Surrogate-model predictions for possibly hypothetical materials (not simulated directly)

1. P41212 Ti5Si4(001) on P63/mmc BN(0001): ML-r2SCAN+rVV10 with HSE06 band edges (remark: this method failed a lab check) Schottky barrier height for electrons 1.90 eV
2. P4/mmm FeNi(100) on P2/c YTaO4(001), fit 4: ML-r2SCAN+rVV10 with HSE06 band edges (remark: this method failed a lab check) Schottky barrier height for electrons 1.21 eV
3. Ca (110) [Fm-3m] on top of AlN (11-20) [P63mc]: ML-r2SCAN+rVV10 with HSE06 band edges (remark: this method failed a lab check) Schottky barrier height for electrons 2.43 eV
4. PdSi (011) [Pnma] on top of PbSe (100) [Fm-3m]: ML-r2SCAN+rVV10 with HSE06 band edges (remark: this method failed a lab check) Schottky barrier height for electrons -0.25 eV
5. Bi (01-12) [R-3m] on top of P2O5 (100) [Pnma]: ML-r2SCAN+rVV10 with HSE06 band edges (remark: this method failed a lab check) Schottky barrier height for electrons 0.81 eV
6. Ag (111) [Fm-3m] on top of InGaSb2 (112) [P-4m2] [zincblende (110)]: ML-r2SCAN+rVV10 with HSE06 band edges (remark: this method failed a lab check) Schottky barrier height for electrons 0.03 eV
7. YGe3 (010) [Cmcm] on top of LaSF (001) [P4/nmm]: ML-r2SCAN+rVV10 with HSE06 band edges (remark: this method failed a lab check) Schottky barrier height for electrons -0.34 eV
8. MgAu (110) [Pm-3m] on top of Ge (110) [Fd-3m]: ML-r2SCAN+rVV10 with HSE06 band edges (remark: this method failed a lab check) Schottky barrier height for electrons 0.68 eV